Estimates, from a fitted model

For each compound: ML-estimated volume per atom [Å³]; ML-estimated formation enthalpy [eV/atom]; ML-estimated polycrystalline Young's modulus [GPa]; ML-estimated thermal conductivity [W/(m K)]; ML-estimated Debye temperature [K]
Au2Ge8S3Br2, 23.4, -0.25, 40.2, 0.90, 190
Li18Si2GeO15, 9.35, -2.42, 124, 3.57, 704
K2SeI6, 39.9, -0.69, 14.7, 0.497, 113
C8H5Al2O6Te2, 14.09, -0.76, 23.3, 2.99, 252
PH5C7FO2, 10.73, -0.34, 18.0, 2.31, 291
NdLaCuO3, 15.12, -2.94, 142, 1.55, 358
Cl2Eu3H, 26.2, -1.64, 47.0, 1.94, 200
K12Si6C4N2O13, 17.05, -2.00, 51, 1.27, 361
LiY4AuS8, 21.5, -1.89, 80, 1.14, 288
Ca2Nd2NiO6, 13.41, -3.11, 171, 2.03, 425
GeLi6P2C6N4, 16.09, -0.16, 29.3, 3.64, 305
Mg2Cd2OF6, 12.01, -2.92, 107, 2.14, 390
Zr4V2Si5 (zirconium vanadium silicide), 16.37, -0.86, 254, 10.9, 486
Na2GeH16Te3O8, 13.15, -0.94, 20.9, 1.52, 244
KAg5Te3 (potassium silver telluride) (P42/mnm), 26.0, -0.33, 30.7, 0.206, 141
Sb8Pt5, 21.9, -0.46, 121, 17.4, 234
BaCuSnO4 (Pnma), 13.95, -2.04, 129, 2.70, 371
NdSb4N2, 23.3, -0.35, 60, 6.7, 209
BGaHNaO9P2, 10.53, -2.40, 102, 2.14, 535
Sb0.59Eu0.41Pd3S4, 18.78, -0.62, 74, 1.44, 243
intermetallic BaCuSn, 29.7, -0.45, 53, 5.3, 203
BaV3O5 (barium vanadium oxide), 11.56, -2.67, 205, 3.68, 507
RbAlNb2HBiO9, 13.12, -2.46, 115, 1.00, 368
NbSbRh, 18.56, -0.48, 137, 5.9, 253